{"compound": "AgAsBi₂O₆(10-1) slab", "space_group": "P2₁/c, #14", "method": "an ML model of the study of adsorption in HSE06 (starting from r2SCAN's structures)", "adsorption energy of OH by HSE06 [eV]": 1.49}
{"compound": "Y(0001)–ZrO2-terminated cubic perovskite-type BaZrO₃(001) interface", "method": "ML-r2SCAN+rVV10 with HSE06 band edges", "electron barrier [eV]": 0.30}
{"compound": "Mn₃FeRu₂(0001) slab", "space_group": "P3m1, #156", "method": "an ML model of the study of adsorption in HSE06 (starting from r2SCAN's structures)", "adsorption energy of H by HSE06 [eV]": -0.75}
{"compound": "amorphous Si58La42 oxide", "method": "ML-r²SCAN", "remark": "a learned potential made the glass", "formation energy [eV/atom]": -3.29}
{"compound": "BaBeGeSb₃(100) slab", "space_group": "Pbcn, #60", "method": "ML-r²SCAN", "surface energy [J/m²]": 0.42}
{"compound": "a-Si₀.₈₄Al₀.₁₆O₀.₅₀₇N₀.₉₄₂", "method": "ML-r2SCAN with HSE06's shift", "remark": "a learned potential made the glass; this method failed a lab check", "estimated Tauc gap [eV]": 4.97}
{"compound": "As₂O₃ (arsenic(III) oxide)", "space_group": "R-3c, #167", "method": "ML-HSE06", "electronic permittivity": 3.53}
{"compound": "Au(001) on SrO(001) (rock salt structure)", "method": "ML-r2SCAN+rVV10 with HSE06 band edges", "electron barrier [eV]": 3.03}
{"compound": "PdCoO₂(01-12) on Li₂PdO₂(011)", "method": "ML-r2SCAN+rVV10 with HSE06 band edges", "remark": "this method failed a lab check", "electron barrier [eV]": 1.60}
{"compound": "La4Ag", "space_group": "I4/m", "method": "ML-r²SCAN", "bulk modulus [GPa]": 30.6}
{"compound": "CaSn2O5", "space_group": "Pnma", "system": "(011) surface", "method": "ML-r²SCAN", "ionization potential [eV]": 6.27}
{"compound": "amorphous Si23S51Se26", "method": "ML-r2SCAN with HSE06's shift", "remark": "a learned potential made the glass; this method failed a lab check", "estimated Tauc gap [eV]": 2.41}
{"compound": "crystalline MoCo on amorphous ZrO2 with 7 O/nm² between them", "method": "ML-r²SCAN", "remark": "a learned potential made the glass; this method failed a lab check", "effective work function [eV]": 4.69}
{"compound": "Ti₂TaC(021) slab", "space_group": "Cmmm, #65", "method": "an ML model of the study of adsorption in HSE06 (starting from r2SCAN's structures)", "adsorption energy of H by HSE06 [eV]": -1.34}
{"compound": "Zn₃F₂", "space_group": "R-3c, #167", "method": "ML-r²SCAN", "estimated band gap [eV]": 0.00}
{"compound": "In₀.₂₅Al₀.₇₅As/AlAs₀.₁₂₅P₀.₈₇₅ (substrate: In₀.₃₁₂₅Ga₀.₆₈₇₅P(110))", "method": "ML-HSE06 + SOC", "remark": "this method failed a lab check", "electron barrier from the first layer into the second [eV]": -0.08}